Machine-learning estimates, not calculations

α-quartz SiO2 (P3221), Ca on Si's site next to Cu on Si's site; surrogate HSE06 hybrid DFT; Eb (positive = bound) for Ca_{Si}²⁻ + Cu_{Si}³⁻ → (Ca_{Si}-Cu_{Si})⁵⁻: -2.58 eV
monoclinic HfO₂ (P2₁/c, no. 14), yttrium–silicon defect pair (Y_{Hf}–Si_{O}); surrogate HSE06 hybrid DFT; Eb (positive = bound) for Si_{O}⁶⁺ + Y_{Hf}⁻ → (Si_{O}-Y_{Hf})⁵⁺: 1.67 eV
c-Si, palladium–beryllium defect pair (Pd_{Si}–Be_{Si}); ML-HSE06 hybrid DFT; Eb (positive = bound) for Be_{Si}²⁻ + Pd_{Si}⁺ → (Be_{Si}-Pd_{Si})⁻: 1.23 eV
theta-Al₂O₃ (C2/m, no. 12), yttrium–molybdenum defect pair (Y_{Al}–Mo_{Al}); estimated HSE06 hybrid DFT; Eb (positive = bound) for Mo_{Al}⁰ + Y_{Al}⁰ → (Mo_{Al}-Y_{Al})⁰: 0.14 eV
wurtzite GaN (P63mc), Si on N's site next to interstitial Li; surrogate HSE06 hybrid DFT; Eb (positive = bound) for n-type limit, EF = Ec: 0.75 eV
monoclinic ZrO2 (P21/c), W on Zr's site next to Zn on Zr's site; estimated HSE06 hybrid DFT; Eb (positive = bound) for W_{Zr}²⁺ + Zn_{Zr}²⁻ → (W_{Zr}-Zn_{Zr})⁰: 1.18 eV
hafnium zirconium oxide HfZrO₄ (Pc, no. 7), tantalum–silicon defect pair (Ta_{Hf}–Si_{O}), ordered alloy; estimated HSE06 hybrid DFT; Eb (positive = bound) for Si_{O}²⁺ + Ta_{Hf}⁺ → (Si_{O}-Ta_{Hf})³⁺: 0.44 eV
beta-Ga2O3 (C2/m), Mo on Ga's site next to interstitial H; estimated HSE06 hybrid DFT; Eb (positive = bound) for Mo_{Ga}³⁺ + Hᵢ⁺ → (Mo_{Ga}-Hᵢ)⁴⁺: -0.99 eV
4H-SiC, fluorine–gallium defect pair (Fᵢ–Ga_{C}); estimated HSE06 hybrid DFT; Eb (positive = bound) for neutral defects: 2.29 eV